Task: estimate the ML-r2SCAN+U result for Hf<sub>3</sub>TiNi<sub>10</sub>O<sub>24</sub> (C2).
Answer: rigidity modulus 73 GPa

Task: estimate the ML-r2SCAN meta-GGA result for Ce<sub>2</sub>Mn<sub>2</sub>Co<sub>9</sub>Ge<sub>6</sub> (I-4m2).
Answer: rigidity modulus 74 GPa

Q: What does ML-r2SCAN meta-GGA give for Y2Cu5Ga3 (R-3m)?
A: The rigidity modulus is 39 GPa.

Q: What does ML-r2SCAN+rVV10 give for BaLi<sub>4</sub>HoP<sub>7</sub> (P-1)?
A: The rigidity modulus is 35 GPa.

Task: estimate the ML-DFT-LDA result for Li<sub>12</sub>Mg<sub>3</sub>As<sub>4</sub>N<sub>2</sub> (R-3).
Answer: rigidity modulus 45 GPa

Q: What does ML-r2SCAN meta-GGA give for W<sub>3</sub>ReN<sub>8</sub> (P-43m)?
A: The rigidity modulus is 41 GPa.

Task: estimate the ML-r2SCAN+rVV10 result for Sc<sub>5</sub>Ti<sub>6</sub>B<sub>10</sub>C<sub>6</sub> (P-3m1).
Answer: rigidity modulus 200 GPa

Q: What does ML-r2SCAN meta-GGA give for Li<sub>5</sub>Nd<sub>4</sub>Si<sub>4</sub>O<sub>16</sub>F (I-4)?
A: The rigidity modulus is 54 GPa.